Machine-learning estimates, not calculations

Formula & Space group & Case & Method & Result \\
\hline
corundum (aluminum(III) oxide) & - & Be-for-Al substitution neighboring a Zr-for-Al substitution (BeAl–ZrAl) & ML-DFT-HSE06 & binding energy (positive if they attract) (Be_Al(-1) + Zr_Al(+1) → Be_Al–Zr_Al(0)) 0.81 eV \\
diamond cubic elemental silicon & - & substitutional Ga dopant neighboring a N interstitial (Ga$_{Si}$–N$_{i}$) & surrogate DFT-HSE06 & binding energy (positive if they attract) (Ga_Si(-1) + N_i(+1) → Ga_Si–N_i(0)) 0.93 eV \\
wurtzite gallium mononitride & - & Cr interstitial neighboring a Li interstitial (Cr$_{i}$–Li$_{i}$) & surrogate DFT-HSE06 & binding energy (positive if they attract) (Cr_i(0) + Li_i(+1) → Cr_i–Li_i(+1)) 0.43 eV \\
zinc-blende carborundum & - & Cu interstitial neighboring a Li interstitial (Cu$_{i}$–Li$_{i}$) & ML-predicted DFT-HSE06 & binding energy (positive if they attract) (between neutral defects) 1.05 eV \\
antiferrodistortive strontium titanium trioxide & - & Cu-for-Ti substitution neighboring a Li-for-Sr substitution (CuTi–LiSr) & surrogate DFT-HSE06 & binding energy (positive if they attract) (Cu_Ti(-1) + Li_Sr(-1) → Cu_Ti–Li_Sr(-2)) 0.19 eV \\
ordered Hf$_{0.5}$Zr$_{0.5}$O$_{2}$ & Pc & Sr-for-Zr substitution neighboring a Ta-for-Zr substitution (SrZr–TaZr), ordered arrangement of the alloy atoms & ML-predicted DFT-HSE06 & binding energy (positive if they attract) (Fermi level at mid-gap) 0.44 eV \\
HfO2 & Pca21 & Fe on Hf's site next to Li on Hf's site & ML-DFT-HSE06 & binding energy (positive if they attract) (Fe_Hf(+1) + Li_Hf(+1) → Fe_Hf–Li_Hf(+2)) 0.38 eV \\
monoclinic gallium sesquioxide & - & Zr-for-Ga substitution neighboring a Zr-for-Ga substitution (ZrGa–ZrGa) & ML-DFT-HSE06 & binding energy (positive if they attract) (Fermi level at mid-gap) -0.31 eV \\
monoclinic ZrO2 & P21/c & Sn on Zr's site next to W on Zr's site & estimated DFT-HSE06 & binding energy (positive if they attract) (Sn_Zr(-2) + W_Zr(-1) → Sn_Zr–W_Zr(-3)) -0.25 eV \\
zinc-blende gallium monoarsenide & - & B-for-Ga substitution neighboring a Ca-for-Ga substitution (BGa–CaGa) & ML-DFT-HSE06 & binding energy (positive if they attract) (between neutral defects) 0.22 eV \\
wurtzite AlN & P63mc & Fe on Al's site next to Ta on Al's site & estimated DFT-HSE06 & binding energy (positive if they attract) (Fe_Al(-1) + Ta_Al(+2) → Fe_Al–Ta_Al(+1)) 1.45 eV \\
α-quartz germanium(IV) oxide & P3$_{1}$21 & F-for-O substitution neighboring a N interstitial (F$_{O}$–N$_{i}$) & surrogate DFT-HSE06 & binding energy (positive if they attract) (F_O(0) + N_i(-1) → F_O–N_i(-1)) 3.27 eV \\
alpha-quartz SiO2 & P3221 & interstitial Cu next to interstitial O & ML-DFT-HSE06 & binding energy (positive if they attract) (Cu_i(+1) + O_i(-2) → Cu_i–O_i(-1)) 3.06 eV \\
diamond-cubic germanium & - & substitutional Cu dopant neighboring a substitutional N dopant (CuGe–NGe) & estimated DFT-HSE06 & binding energy (positive if they attract) (Fermi level at mid-gap) 1.3 eV \\
zircon-type hafnium(IV) silicate & - & Sn-for-Si substitution neighboring a Ta-for-Si substitution (SnSi–TaSi) & ML-predicted DFT-HSE06 & binding energy (positive if they attract) (between neutral defects) 0.14 eV \\